All results below come from a machine-learned surrogate that estimates what the named method would give; none is a calculation or measurement. Some random noise has been added.

The value we adopt for the surrogate HSE06 binding energy (separated minus paired, all defects neutral) of a defect pair in monolayer MoSe2 with Li at a site normally held by Mo next to an added H atom on top of the layer is about 1.8 eV.
Result for a missing O atom neighboring Au incorporated on the Zr sublattice in monoclinic HZO (Pc, an ordered alloy), surrogate HSE06 level, E_b (energy released on pairing) for neutral defects: 5.5 eV.
Next is C on O's site next to Ru on Si's site in Si2N2O (Cmc21), where surrogate HSE06 puts the complex binding energy (positive = bound) for neutral defects at 3.8 eV.
The table lists the surrogate HSE06 association energy (neutral defects, isolated defects minus complex) for a vacancy of As next to interstitial Li in zinc-blende AlAs (F-43m) as 1.0 eV.
The surrogate HSE06 binding energy (positive if they attract) (between neutral defects) for Ca on Si's site next to N on O's site in α-quartz SiO2 (P3221) is 1.04 eV.
With exchange and correlation described by surrogate HSE06, the pair binding energy (neutral pair from neutral constituents, > 0 is attractive) for a complex of a Li interstitial and a B interstitial in rutile germanium dioxide (P4$_2$/mnm, tetragonal) is -0.20 eV.
The surrogate HSE06 value of the binding energy (positive = bound) for neutral pair from neutral constituents for substitutional chlorine on the oxygen site next to substitutional silicon on the oxygen site (ClO–SiO) in monoclinic ZrO₂ (P2₁/c) is about 1.66 eV.
